Approximate values from a learned model for possibly hypothetical materials (not first-principles results).

Compound & Symmetry & Method & Valence spin splitting [meV] \\
\hline
monoclinic AgCuTiSe$_3$ & P2$_1$/m, no. 11 & ML-r2SCAN + SOC & 0.00 \\
triclinic N$_{18}$H$_{36}$B$_{20}$Cu$_2$ & P-1, no. 2 & ML-r2SCAN + SOC & 0.00 \\
monoclinic Te$_6$H$_{12}$Sb$_4$O$_6$ & P2$_1$/c, no. 14 & ML-r2SCAN + SOC & 0.00 \\
monoclinic K$_2$TlAg$_3$Cl$_{18}$ & P2, no. 3 & ML-r2SCAN + SOC & 0.57 \\
monoclinic C$_9$H$_4$N$_2$O$_4$Pb & P2$_1$/c, no. 14 & ML-r2SCAN + SOC & 0.00 \\
triclinic CsBa$_3$Li$_2$InSb$_4$ & P-1, no. 2 & ML-r2SCAN + SOC & 0.00 \\
tetragonal CaSnB$_4$Se$_4$S$_4$ & I4/m, no. 87 & ML-r2SCAN + SOC & 0.00 \\
hexagonal CsYMgSe$_3$ & P6/mmm, no. 191 & ML-r2SCAN + SOC & 0.00 \\